{"compound": "RbBeScTe3", "space_group": "Cmcm", "method": "ML-r²SCAN+rVV10", "E_f [eV per atom]": -1.1}
{"compound": "SrTiMnSnO₆", "space_group": "P1", "method": "ML-r²SCAN+U", "E_f [eV per atom]": -2.7}
{"compound": "Cs₃RbHo₃Ga₄", "space_group": "Pc", "method": "ML-r²SCAN+rVV10", "E_f [eV per atom]": -0.3}
{"compound": "NaZr3Pd2N", "space_group": "Fd-3m", "method": "ML-DFT-PBEsol", "E_f [eV per atom]": -0.8}